ML estimates for possibly hypothetical materials

Q: What does ML-r²SCAN give for a neutral O vacancy in Sr4Nd3TmMn2O12 (space group P-1) (O-rich)?
A: The E_form is 6.15 eV.

Q: What does ML-r²SCAN give for a neutral vacant S site in TiS₂ (space group No. 227) (S-rich)?
A: The E_form is 1.42 eV.

Task: estimate the ML-r²SCAN result for a neutral Ga vacancy in SrGa4O7 (space group C2/c) (Ga-rich).
Answer: E_form 8.92 eV

Q: What does ML-r²SCAN give for a neutral vacant Si site in TaFeSi (space group No. 62) (Si-rich)?
A: The E_form is 3.44 eV.

Q: What does ML-r2SCAN+U give for a neutral vacant O site in WO₂ (space group No. 136) (O-rich)?
A: The E_form is 5.93 eV.

Q: What does ML-r²SCAN give for a neutral vacant O site in InTaO₄ (space group No. 13) (O-rich)?
A: The E_form is 5.04 eV.

Q: What does ML-r²SCAN give for a neutral vacant Si site in La₂Fe₃Si₅ (space group No. 72) (Si-rich)?
A: The E_form is 1.65 eV.

Task: estimate the ML-r²SCAN result for a neutral Si vacancy in La3Si6N11 (space group R-3c) (Si-rich).
Answer: E_form 8.40 eV

Task: estimate the ML-r2SCAN+rVV10 result for a neutral vacant Pt site in CuPtTe₄ (space group No. 13) (Pt-rich).
Answer: E_form 1.95 eV

Q: What does ML-r²SCAN give for a neutral Mg vacancy in SrMg2Bi2 (space group P-3m1) (Mg-rich)?
A: The E_form is 2.26 eV.

Q: What does ML-r²SCAN give for a neutral Sr vacancy in SrGa2Sn2 (space group P-3m1) (Sr-rich)?
A: The E_form is 2.68 eV.

Task: estimate the ML-r²SCAN result for a neutral vacant Sr site in Sr₂GeO₄ (space group No. 62) (Sr-rich).
Answer: E_form 10.32 eV

Task: estimate the ML-r²SCAN result for a neutral vacant Os site in MoOs₂ (space group No. 63) (Os-rich).
Answer: E_form 2.74 eV

Task: estimate the ML-r²SCAN result for a neutral vacant C site in Er₆C₃Te₂ (space group No. 12) (C-rich).
Answer: E_form 2.06 eV

Task: estimate the ML-r²SCAN result for a neutral vacant In site in Sc₃InB₅ (space group No. 187) (In-rich).
Answer: E_form 0.78 eV

Q: What does ML-r²SCAN give for a neutral vacant O site in CsTaO₃ (space group No. 161) (O-rich)?
A: The E_form is 6.17 eV.